Estimated by a model fitted to DFT

[ML-estimated r2SCAN+rVV10] Pna21 ZnCl2(110) on I41/amd TbVO4(110): work of interfacial separation = 0.86 J m⁻²
[ML-estimated r2SCAN+rVV10] WSi2 (001) (I4/mmm)/BaAgP (0001) (P6_3/mmc) interface (remark: this method failed a lab check: work of separation): work of interfacial separation = 0.86 J m⁻²
[ML-estimated r2SCAN+rVV10] Ti3InN (110) (Pm-3m)/BaSnO3 (100) (Pm-3m) interface (remark: this method failed a lab check: work of separation): work of interfacial separation = 3.7 J m⁻²
[ML-estimated r2SCAN+rVV10] I4/mmm VNi3(112) on Fddd TiGe2(010): work of interfacial separation = 3.55 J m⁻²
[ML-estimated r2SCAN+rVV10] Zr(0001) on VC(110) (rock salt structure) (remark: this method has passed no lab check, and failed one on pairs that react): work of separation (WoS) = 5.7 J m⁻²
[ML-estimated r2SCAN+rVV10] Sn (110) (I4_1/amd)/SiTe2 (10-10) (P-3m1) interface: work of interfacial separation = 0.64 J m⁻²
[ML-estimated r2SCAN+rVV10] PdSi (111) (Pnma)/Ti3B4 (001) (Immm) interface: work of interfacial separation = 3.31 J m⁻²
[ML-estimated r2SCAN+rVV10] MoO2 (101) (P4_2/mnm)/SrSn2As2 (0001) (R-3m) interface: work of interfacial separation = 0.79 J m⁻²
[ML-estimated r2SCAN+rVV10] Ru (10-11) (P6_3/mmc)/Cu3Al (001) (Pmmn) interface: work of interfacial separation = 4.43 J m⁻²
[ML-estimated r2SCAN+rVV10] CoAl (100) (Pm-3m)/BaSrTi2O6 (110) (I4mm) [perovskite (100)] interface (remark: this method failed a lab check: work of separation): work of interfacial separation = 4.31 J m⁻²
[ML-estimated r2SCAN+rVV10] IrO2 (100) (P4_2/mnm)/TmIn3 (100) (Pm-3m) interface: work of interfacial separation = 3.87 J m⁻²
[ML-estimated r2SCAN+rVV10] LiOH (001) (P4/nmm)/Rb2Se3 (010) (Cmc2_1) interface: work of interfacial separation = 0.33 J m⁻²
[ML-estimated r2SCAN+rVV10] Y(0001) on VB(111) (CrB structure) (remark: this method has passed no lab check, and failed one on pairs that react): work of separation (WoS) = 3.52 J m⁻²
[ML-estimated r2SCAN+rVV10] Ra (110) (Im-3m)/TaN (10-11) (P-62m) interface: work of interfacial separation = 1.48 J m⁻²
[ML-estimated r2SCAN+rVV10] PbTe (100) (Fm-3m)/Ba2SnO4 (001) (I4/mmm) interface: work of interfacial separation = 0.49 J m⁻²
[ML-estimated r2SCAN+rVV10] P-3m1 PtSe2(0001) on I41/amd ThSiO4(100) (remark: this method failed a lab check: work of separation): work of interfacial separation = 0.47 J m⁻²
[ML-estimated r2SCAN+rVV10] Pb (100) (Fm-3m)/K2PtS2 (001) (Immm) interface (remark: this method failed a lab check: work of separation): work of interfacial separation = 0.42 J m⁻²
[ML-estimated r2SCAN+rVV10] C (0001) (P6_3/mmc)/BaMg2As2 (0001) (P-3m1) interface (remark: this method failed a lab check: work of separation): work of interfacial separation = 0.34 J m⁻²
[ML-estimated r2SCAN+rVV10] Pd (100) (Fm-3m)/Cs2Se3 (110) (Cmc2_1) interface (remark: this method failed a lab check: work of separation): work of interfacial separation = 1.37 J m⁻²
[ML-estimated r2SCAN+rVV10] YB6 (110) (Pm-3m)/Ti3AlC (100) (Pm-3m) interface: work of interfacial separation = 4.29 J m⁻²
[ML-estimated r2SCAN+rVV10] MgPd (110) (Pm-3m)/YPt2 (110) (Fd-3m) interface: work of interfacial separation = 2.52 J m⁻²
[ML-estimated r2SCAN+rVV10] TiIr3 (111) (Pm-3m)/TiAl (001) (P4/mmm) interface: work of interfacial separation = 5.72 J m⁻²
[ML-estimated r2SCAN+rVV10] Rh (110) (Fm-3m)/CuBr (110) (F-43m) interface (remark: this method failed a lab check: work of separation): work of interfacial separation = 1.9 J m⁻²
[ML-estimated r2SCAN+rVV10] TiRu (111) (Pm-3m)/Hf3Al3C5 (0001) (P6_3/mmc) interface: work of interfacial separation = 3.67 J m⁻²
[ML-estimated r2SCAN+rVV10] Ir(111) on WSi2(101) (molybdenum disilicide structure) (remark: this method has passed no lab check, and failed one on pairs that react): work of separation (WoS) = 4.45 J m⁻²
[ML-estimated r2SCAN+rVV10] YSi (010) (Cmcm)/Hf2Te (001) (C2/m) interface: work of interfacial separation = 1.33 J m⁻²
[ML-estimated r2SCAN+rVV10] NdTe (100) (Fm-3m)/SrHg (100) (Pm-3m) interface: work of interfacial separation = 0.95 J m⁻²
[ML-estimated r2SCAN+rVV10] Si3Ge (110) (P-4m2) [diamond structure (100)]/Ag2SO4 (111) (Fddd) interface: work of interfacial separation = 1.38 J m⁻²
[ML-estimated r2SCAN+rVV10] Nb3Sn (110) (Pm-3n)/BiVO4 (010) (Pbcn) interface (remark: this method failed a lab check: work of separation): work of interfacial separation = 2.59 J m⁻²
[ML-estimated r2SCAN+rVV10] Mo5Si3 (101) (I4/mcm)/V3S (101) (I-42m) interface: work of interfacial separation = 4.61 J m⁻²
[ML-estimated r2SCAN+rVV10] Ti2C (100) (Fd-3m)/LaOCl (001) (P4/nmm) interface (remark: this method failed a lab check: work of separation): work of interfacial separation = 0.68 J m⁻²
[ML-estimated r2SCAN+rVV10] Pt2Ge (10-10) (P-62m)/ScNbO4 (010) (P2/c) interface (remark: this method failed a lab check: work of separation): work of interfacial separation = 0.86 J m⁻²